Estimates, from a fitted model

# ML-estimated high-frequency relative permittivity; ML-estimated shear modulus [GPa]
InNa$_{3}$F$_{6}$ is 1.8, 21.9
Hg$_{4}$As$_{6}$Se$_{12}$S is 10, 13.5
Mo$_{4}$Hg$_{2}$O$_{13}$ is 5.1, 24.9
AlLaN$_{2}$ is 6.3, 72
HoMn3F9 is 2.2, 32.8
AuPdFeF$_{8}$ is 3.1, 18.0
LuCsCl$_{4}$ [Pnma, no. 62] is 2.7, 8.7
NbLiSiO$_{5}$ is 3.7, 60
Ga$_{0.6}$Rh$_{0.4}$N is 10, 110
Ba2Fe12Ni2O22 is 5.2, 57
HoSc$_{0.7}$Pr$_{0.3}$O$_{3}$ [Pnma, no. 62] is 4.2, 85
WSr$_{3}$O$_{5}$ is 4.2, 54
ScErO$_{3}$ is 4.1, 91
BeGeP$_{2}$ is 9, 67
Co$_{4}$CsP$_{12}$ is 17, 96
GeC is 7.3, 164
SnMgAs$_{2}$ is 9, 23.6
CdY$_{2}$O$_{4}$ [I4/mmm, no. 139] is 3.8, 52
Sc$_{2}$GeMnO$_{6}$ is 4.0, 78
Li$_{3}$La$_{2}$P$_{3}$ is 10, 41.1
Ru$_{3}$Mn$_{4}$O$_{13}$ is 11, 82
NaN is 4.5, 19.9
AlZn$_{2}$SbCl$_{4}$ is 4.0, 10.5
Pr$_{2}$Ge$_{2}$O$_{7}$ is 3.7, 53
Pb$_{0.89}$Mn$_{0.11}$S is 12, 22.5
Si$_{0.04}$Sn$_{1.96}$Sb$_{2}$Te$_{4}$Se is 36, 17.8
Cd$_{0.85}$Hg$_{0.15}$Te is 7.9, 14.5
Cu$_{1.6}$Al$_{0.9}$Se$_{1.4}$ is 7.1, 26.8
Rb2CdGeS4 is 4.1, 11.4
Ti$_{4}$Cu$_{3}$MgO$_{12}$ [Im$\bar{3}$, no. 204] is 6.2, 103
HgGaCl$_{5}$ is 3.1, 6.2
Cs5Mn2F9 is 2.2, 13.7